ML-r²SCAN predicts that Lu17HfZr7In15C32 (Cm) has a formation energy of -0.48 eV/atom.
ML-r²SCAN gives the (Ca_In + In_Ca) defect complex in Ca5In (C2/m) (charge: 0) an energy to exchange two nearby atoms of 0.71 eV.
an ML model of the study of adsorption in HSE06+D4 (starting from r2SCAN's structures) gives the (110) surface of Ga2GeS (I-42d) an adsorption energy of O by HSE06+D4 of 0.36 eV.
ML-HSE06 gives Li2LaAsO (P4/mmm) an estimated band gap of 0.34 eV.
ML-r2SCAN with HSE06 band edges predicts that a Ti atom occupying an Al lattice site in C3A (R3) (remark: further charges may be stable) has a transition level above valence band (+1/0) of 4.38 eV.
an ML model of the study of adsorption in HSE06+D4 (starting from r2SCAN's structures) gives the (001) surface of CeSnMo3As (P4/mmm) an adsorption energy of OH by HSE06+D4 of -1.26 eV.
ML-r²SCAN predicts that Sc3WO6(BO3) (P6_3) has an electronic permittivity of 4.46.
ML-HSE06 + SOC gives the InxGa1−xAs (x = 0.25)/In0.3125Ga0.6875As0.9375P0.0625 interface on In0.9375Ga0.0625P(110) (remark: this method failed a lab check) an electron barrier from the first layer into the second of 0.02 eV.
ML-r2SCAN with HSE06 band edges gives Pt2Ge on top of β-Ga2O3(001) (remark: this method failed a lab check) an electron barrier of 1.12 eV.
ML-r²SCAN gives Zn2AsPO7 (Cm) a hole mass of 1.99 m_e.
an ML model of the study of a defect (r2SCAN, against HSE06's band edges) predicts that a H interstitial in disodium dimolybdate (C2/m) (remark: further charges may be stable) has a defect's formation energy in mid-gap, under the growth that favours it of 0.13 eV.
ML-r2SCAN+D3 gives amorphous Te55Ge21Si17Ga7 (remark: a learned potential made the glass) an estimated gap without tail states of 1.14 eV.